## ZrTa₂W in P4/mmm, no. 123
ML-r²SCAN results
electron-phonon resistivity at 300 K: 25.8 micro-ohm cm

## amorphous La82Fe9B9 oxide
ML-r2SCAN+rVV10 results
remark: a learned potential made the glass
elastic modulus (E): 77 GPa